Every entry in this file is a machine-learned estimate of what the listed functional would return, not a calculated or measured result. Some random noise has been added.

Applied to the N_i defect trapped by the dopant-decorated vacancy GaV in silicon, ML-predicted HSE06 gives the neutral-interstitial binding energy as 4.6 eV.
The value we adopt for the ML-predicted HSE06 neutral-pair binding energy (positive when the pair is more stable than its separate neutral parts) of Ta occupying one Si site as a nearest neighbour of substitutional Ba in Si is 3.5 eV.
For reference, the ML-predicted HSE06 interstitial binding energy (relative to the existing neutral cluster and a distant neutral interstitial, positive if bound) for a single Mo interstitial attached to the vacancy-dopant cluster C4V in Ge is about 4.09 eV.
As for the Pt_i defect and substitutional Hf on neighbouring sites in silicon, the binding energy (cost of moving the two defects far apart, all species neutral) with ML-predicted HSE06 comes out at about 2.3 eV.
This section concerns substitutional Fe adjacent to Ru on the Si sublattice in silicon, whose pair binding energy (neutral charge states, negative if unbound) in ML-predicted HSE06 is about 1.25 eV.
The neutral-pair binding energy that ML-predicted HSE06 assigns to a pair of adjacent defects in germanium comprising Ag at an interstitial site and the P-on-Ge substitution is 0.7 eV.
For a single B atom replacing Si adjacent to the Fe_i defect in SiGe (F-43m) (remark: all defects neutral), we find the ML-predicted HSE06 defect-defect binding energy to be 1.3 eV.
Within ML-predicted HSE06, the binding energy (drop in energy from two distant neutral defects to one neutral pair) for one Sc atom in an interstitial position and one Cl atom in an interstitial position in adjacent positions in the Si lattice comes to about 0.87 eV.
